Values estimated by a neural network for real and hypothetical materials:

We ran ML-optB86b-vdW on MnTe₅(041) (space group Cmcm, #63) and found that its surface energy γ is 0.23 J/m2.